At ambient conditions the ML-estimated bandgap of Zn<sub>2</sub>AgSe<sub>0.8</sub>GaS<sub>3.2</sub> is 2.32 eV.
At ambient conditions the ML-estimated thermal expansion coefficient of GdV0.06Cr0.94O3 (Pnma) is 7.2 10⁻⁶/K.
At ambient conditions the ML-estimated S-wave velocity of CrAg0.96Cu0.04Se2 is 1.58 km s⁻¹.
At ambient conditions the ML-estimated thermal conductivity of KTbO2 is 0.062 W/(cm K).
At ambient conditions the ML-estimated bandgap of Tl<sub>6</sub>TeO<sub>9.6</sub>As<sub>2.4</sub> is 2.63 eV.
At ambient conditions the ML-estimated bulk modulus of Zn<sub>2</sub>CdLiI<sub>7</sub> (space group Fd-3m, No. 227) is 19.3 GPa.
At ambient conditions the ML-estimated bandgap of Ga<sub>3</sub>AlO<sub>4</sub> is 4.07 eV.
At ambient conditions the ML-estimated temperature of fusion of Mg6Sb3H6N11 is 1100 kelvin.
At ambient conditions the ML-estimated thermal expansion coefficient of SrIn<sub>2</sub>Ge<sub>2</sub>O<sub>8</sub> is 5.8 10⁻⁶/K.
At ambient conditions the ML-estimated bandgap of SnCu2ZnSiS6 is 1.91 eV.
At ambient conditions the ML-estimated Debye temperature Θ_D of Al<sub>20</sub>Ta<sub>2</sub>Sc is 454 K.
At ambient conditions the ML-estimated thermal conductivity of Ga<sub>10</sub>MgO<sub>16</sub> [Fd-3m, No. 227] is 0.071 W/(cm K).